Rough figures, taken from calculations and perturbed at random

At the approximate r2SCAN level, S migration by the interstitial mechanism in Al2O3 [C2/m] (θ-phase, charge 0) shows a migration enthalpy (along [0 1 0]) of 0.26 eV. At the approximate HSE06 level, a vacancy left by a missing O atom next to C on the O sublattice in o-HfO2 [Pca21] (remark: the host may rearrange around C_O–v_O(+6); C_O–v_O(+6) may not be converged; the host may rearrange around C_O(+4)) shows a binding energy of the complex formed via C_O(+4) + v_O(+2) → C_O–v_O(+6) of -0.06 eV.